Output of a DFT surrogate for materials that may not exist (not first-principles results).

## NiGeSe₃ (space group R-3)
ML-r²SCAN+rVV10 shifted to the HSE06 gap results
birefringence value (Δn) at λ = 589 nm: 0.62

## Sr₂Y₄Zn₂Ni (space group P-62m)
ML-r2SCAN results
width of the energy range where the principal components of Re ε differ in sign: 0.000 eV